Read every value below as a machine-learned estimate of what the stated method would give, not as a calculation or measurement. Some random noise has been added.

Within the ML-estimated r2SCAN+rVV10 approximation, the relaxed work of separation for CoSi(110) (FeSi structure) coated with Mo(110), with a sheet density of 6.2e14 C atoms per cm² at the boundary (remark: this method has passed no lab check, and failed one on pairs that react) takes the value 3.5 J/m2.
We report the ML-estimated r2SCAN+rVV10 film-substrate work of separation (including relaxation, with the impurity remaining on the surface where it is more stable) for Hf(0001)/Mo-ended A15-type Mo3Si(110) with F at an areal density of 5.0 nm^-2 between film and substrate (remark: this method has passed no lab check, and failed one on pairs that react) as 2.9 J/m².
The ML-estimated r2SCAN functional places the relaxed adhesion energy (work per area to split the interface, minimized over which surface keeps the impurity) for the Ni(111)-on-AlF3(11-20) (rhombohedral trifluoride structure) interface carrying O at a coverage of 2/3 ML (remark: not checked against measurements) at 0.33 J/m².
Evaluating the separation energy per unit area (after relaxation, impurity kept on the side that minimizes the energy) for Al(111) bonded to Al-ended aluminium diboride-type AlB2(0001) with 1.3e15 F atoms per square centimetre in between (remark: not checked against measurements) with ML-estimated r2SCAN gives about 0.5 J/m2.
For the relaxed separation work (lower of the values for leaving the impurity on the film or on the substrate) of wurtzite-type BeO(11-20) coated with Ga(010), with F at a coverage of 1.62 ML at the boundary (remark: not checked against measurements), ML-estimated r2SCAN yields 0.8 J/m2.
For a system consisting of fluorite-type CaF2(111) coated with W(110), with F impurities at 1.3e15 cm⁻² at the boundary (remark: this method failed a lab check: a work of adhesion's change between two substrates), the ML-estimated r2SCAN+rVV10 relaxed work of separation (cost per unit area of detaching the film, with the impurity on the more favourable face) is 0.4 J/m2.
The relaxed adhesion energy (work per area to split the interface, minimized over which surface keeps the impurity) that ML-estimated r2SCAN+rVV10 assigns to the Cu(111)/ZrN(110) (rock salt structure) boundary decorated with Cl at a dose of 3.4e14 cm^-2 (remark: this method has passed no lab check, and failed one on pairs that react) is about 0.2 J/m².
ML-estimated r2SCAN | the Ti(0001)/CaF2(111) (fluorite structure) boundary decorated with 5.6e14 F atoms per square centimetre (remark: not checked against measurements) | impurity-modified work of separation | about 0.5 J/m2
The ML-estimated r2SCAN functional places the relaxed work of separation (cost per unit area of detaching the film, with the impurity on the more favourable face) for the interface between Re(0001) and MoC(10-10) (tungsten carbide structure) containing 4.9 atoms/nm² of O (remark: not checked against measurements) at 2.59 J/m².
Entry for a film of Zn(0001) on anti-CdI2-type Ta2C(01-12) with H at a coverage of 1/4 ML at the interface (remark: not checked against measurements): ML-estimated r2SCAN relaxed separation work = 2.25 J/m2.
Going by ML-estimated r2SCAN, the relaxed work of separation for the Bi(0001)-on-fluorite-type CoSi2(110) interface carrying C at a coverage of 0.43 ML (remark: not checked against measurements) should be 0.7 J/m².
